Values estimated by a neural network for possibly hypothetical materials (not first-principles results):

## CsRb2LuS3 [C2/m]
ML-HSEsol results
static permittivity: 7.5

## Au2ZnSiS4 [Pc]
ML-r2SCAN meta-GGA results
static permittivity: 10.2

## MgAuSiS3 [R3m]
ML-HSEsol results
static permittivity: 8.7

## RbOH [P2_1/m]
ML-r2SCAN meta-GGA results
static permittivity: 8.0

## SrHgSiS4 [Ama2]
ML-r2SCAN and r2SCAN+rVV10 results
static permittivity: 12.1

## C11H11ClN4O2 [P1]
ML-r2SCAN and r2SCAN+rVV10 results
static permittivity: 3.97

## CaZr(PO4)2 [Cc]
ML-r2SCAN meta-GGA results
static permittivity: 11.4

## Rb2HfF6 [P-3m1]
ML-r2SCAN0 results
static permittivity: 7.0

## ZnAlPS [Pmm2]
ML-r2SCAN and r2SCAN+rVV10 results
static permittivity: 9.3

## NH4FePO4·H2O [Pc]
ML-r2SCAN+U results
static permittivity: 7.2

## NaF [P63mc]
ML-r2SCAN meta-GGA results
static permittivity: 4.31

## CaHPF4·2H2O [Cc]
ML-r2SCAN and r2SCAN+rVV10 results
static permittivity: 5.15